Estimated by a model fitted to DFT

NiAs-type RhTe (10-10)/cubic ScF3 (110) interface | ML-predicted r²SCAN+rVV10 (remark: this method failed a lab check: work of separation) | work of separation: 0.34 J/m²